ML-r2SCAN+rVV10 predicts that NiYLa2O (P4/mmm) has a resistivity times mean free path of 14.7 ×10⁻¹⁶ Ω m².
ML-HSE06 hybrid DFT predicts that Te-site N in SbSiTe3 (R-3) (remark: further charges may be stable) has a transition level below conduction band (0/-1) of 0.98 eV.